amorphous In40Sn33Mg18Zr9 oxide by ML-r2SCAN+rVV10 (remark: a learned potential made the glass) → density 6.15 g/cm³
Te0.66La0.17Nb0.17O2 glass by ML-r2SCAN+rVV10 (remark: a learned potential made the glass) → density 5.46 g/cm³
amorphous Hf82Sc12Si6 oxynitride with 36% N by ML-r2SCAN+rVV10 (remark: a learned potential made the glass) → density 8.95 g/cm³
amorphous Zr67Ba33 oxide by ML-r2SCAN+rVV10 (remark: a learned potential made the glass) → density 5.31 g/cm³
glassy Fe0.84P0.14Si0.02 by ML-r2SCAN (remark: a learned potential made the glass) → density 7.22 g/cm³
silicon aluminum niobium oxynitride glass (Si0.45Al0.32Nb0.23O0.533N0.948) by ML-r2SCAN+rVV10 (remark: a learned potential made the glass) → density 3.69 g/cm³
amorphous P84La16 oxynitride with 14% N by ML-r2SCAN+rVV10 (remark: a learned potential made the glass) → density 3.22 g/cm³
amorphous Hf63Sc17Zr16Y4 oxide by ML-r2SCAN+rVV10 (remark: a learned potential made the glass) → density 7.87 g/cm³
S0.66Te0.34 glass by ML-r2SCAN+rVV10 (remark: a learned potential made the glass) → density 3.63 g/cm³
glassy Mo0.51Mn0.27B0.22 by ML-r2SCAN (remark: a learned potential made the glass) → density 8.33 g/cm³
glassy Co0.7B0.17Fe0.13 by ML-r2SCAN (remark: a learned potential made the glass) → density 8.29 g/cm³
Sn0.7Ga0.19Hf0.11O1.91 glass by ML-r2SCAN+rVV10 (remark: a learned potential made the glass) → density 6.72 g/cm³
Si0.55Na0.36Ti0.09O1.46 glass by ML-r2SCAN+rVV10 (remark: a learned potential made the glass) → density 2.47 g/cm³
glassy W0.48B0.36Cu0.16 by ML-r2SCAN (remark: a learned potential made the glass) → density 14.47 g/cm³
amorphous N48K29Ge23 oxide by ML-r2SCAN+rVV10 (remark: a learned potential made the glass) → density 3.28 g/cm³
amorphous Hf69Ti31 oxide by ML-r2SCAN+rVV10 (remark: a learned potential made the glass) → density 7.92 g/cm³